Predictions of a model fitted to DFT for known or invented materials (not calculations).

Within ML-r2SCAN+rVV10, Sb(0001) on Hf-ended SrHfO3(010) (orthorhombic perovskite structure) (remark: this method failed a lab check) is found to have an interfacial cleavage energy of 0.43 J m-2. W(110) on TiSi-ended Ti5Si3(10−11) (Mn5Si3 structure) was studied in ML-r2SCAN+rVV10 (remark: this method failed a lab check), where its interfacial cleavage energy equals 4.40 J m-2. Within ML-r2SCAN+rVV10, NiAl (110) on lithiophosphate-structured Li3PO4 (110) (remark: this method failed a lab check) is found to have an interfacial cleavage energy of 0.49 J m-2. Within ML-r2SCAN+rVV10, Hf (0001) on fluorite-structured BaF2 (110) (remark: this method failed a lab check) is found to have an interfacial cleavage energy of 0.76 J m-2. Within ML-r2SCAN+rVV10, Pd (111) on B-ended CuAl2-structured Ta2B (001) (remark: this method failed a lab check) is found to have an interfacial cleavage energy of 4.74 J m-2. Au(111) on GaPO4(01−12) (berlinite structure) was studied in ML-r2SCAN+rVV10 (remark: this method failed a lab check), where its interfacial cleavage energy equals 0.53 J m-2. Within ML-r2SCAN+rVV10, Co(0001) on Sr-ended SrZrO3(101) (orthorhombic perovskite structure) (remark: this method failed a lab check) is found to have an interfacial cleavage energy of 1.27 J m-2. Mo (110) on W-ended CuAl2-structured W2B (001) was studied in ML-r2SCAN+rVV10 (remark: this method failed a lab check), where its interfacial cleavage energy equals 5.97 J m-2. Au(001) on SnO2(101) (rutile structure) was studied in ML-r2SCAN+rVV10 (remark: this method failed a lab check), where its interfacial cleavage energy equals 1.22 J m-2. Ag (111) on TiAl-ended antiperovskite-structured Ti3AlC (001) was studied in ML-r2SCAN+rVV10 (remark: this method failed a lab check), where its interfacial cleavage energy equals 2.33 J m-2. Within ML-r2SCAN+rVV10, Hf(0001) on W-ended W2B(001) (CuAl2 structure) (remark: this method failed a lab check) is found to have an interfacial cleavage energy of 5.00 J m-2. Within ML-r2SCAN+rVV10, Cr (110) on Zr-ended 211 MAX-structured Zr2SnC (0001) (remark: this method failed a lab check) is found to have an interfacial cleavage energy of 4.09 J m-2. Within ML-r2SCAN+rVV10, Pd (001) on MnP-structured PdSi (011) (remark: this method failed a lab check) is found to have an interfacial cleavage energy of 4.03 J m-2. Within ML-r2SCAN+rVV10, Ir (111) on rutile-structured MgF2 (110) (remark: this method failed a lab check) is found to have an interfacial cleavage energy of 0.57 J m-2. Sb (0001) on zircon-structured ZrSiO4 (100) was studied in ML-r2SCAN+rVV10 (remark: this method failed a lab check), where its interfacial cleavage energy equals 0.35 J m-2. Within ML-r2SCAN+rVV10, Sr (111) on scheelite-structured SrMoO4 (001) (remark: this method failed a lab check) is found to have an interfacial cleavage energy of 1.08 J m-2. Within ML-r2SCAN+rVV10, Cr(110) on LaOCl(001) (matlockite structure) (remark: this method failed a lab check) is found to have an interfacial cleavage energy of 0.74 J m-2. Ba (110) on rock salt-structured NaCl (110) was studied in ML-r2SCAN+rVV10 (remark: this method failed a lab check), where its interfacial cleavage energy equals 0.44 J m-2. Within ML-r2SCAN+rVV10, Pt3Sn(111) on SrO(110) (rock salt structure) (remark: this method failed a lab check) is found to have an interfacial cleavage energy of 1.67 J m-2. Within ML-r2SCAN+rVV10, Cr (110) on X1 oxyorthosilicate-structured La2SiO5 (−101) (remark: this method failed a lab check) is found to have an interfacial cleavage energy of 1.46 J m-2. Zn (0001) on orthorhombic perovskite-structured SrSnO3 (001) was studied in ML-r2SCAN+rVV10 (remark: this method failed a lab check), where its interfacial cleavage energy equals 0.93 J m-2. Pt (111) on rock salt-structured VN (110) was studied in ML-r2SCAN+rVV10 (remark: this method failed a lab check), where its interfacial cleavage energy equals 3.57 J m-2. Cr (110) on matlockite-structured BiOCl (001) was studied in ML-r2SCAN+rVV10 (remark: this method failed a lab check), where its interfacial cleavage energy equals 0.85 J m-2. Within ML-r2SCAN+rVV10, Na(110) on LaInO3(100) (orthorhombic perovskite structure) (remark: this method failed a lab check) is found to have an interfacial cleavage energy of 1.10 J m-2. Within ML-r2SCAN+rVV10, Na (110) on cubic perovskite-structured KTaO3 (110) (remark: this method failed a lab check) is found to have an interfacial cleavage energy of 0.88 J m-2. Ag (111) on MoSi-ended A15-structured Mo3Si (001) was studied in ML-r2SCAN+rVV10 (remark: this method failed a lab check), where its interfacial cleavage energy equals 2.49 J m-2. In(101) on Si-ended Mo3Si(110) (A15 structure) was studied in ML-r2SCAN+rVV10 (remark: this method failed a lab check), where its interfacial cleavage energy equals 1.88 J m-2. Within ML-r2SCAN+rVV10, Pd (111) on Ti-ended 312 MAX-structured Ti3AlC2 (0001) (remark: this method failed a lab check) is found to have an interfacial cleavage energy of 5.63 J m-2. Al (111) on scheelite-structured CaWO4 (001) was studied in ML-r2SCAN+rVV10 (remark: this method failed a lab check), where its interfacial cleavage energy equals 0.57 J m-2. Within ML-r2SCAN+rVV10, RuAl (110) on MnP-structured NiSi (011) (remark: this method failed a lab check) is found to have an interfacial cleavage energy of 3.64 J m-2. Within ML-r2SCAN+rVV10, RuAl(110) on Mo-ended SrMoO3(001) (cubic perovskite structure) (remark: this method failed a lab check) is found to have an interfacial cleavage energy of 2.52 J m-2. Within ML-r2SCAN+rVV10, Re (0001) on rutile-structured IrO2 (110) (remark: this method failed a lab check) is found to have an interfacial cleavage energy of 3.25 J m-2.